{"compound": "SeNi₃", "space_group": "Pmmm, no. 47", "method": "ML-r2SCAN", "estimated energy gap [eV]": 0.0}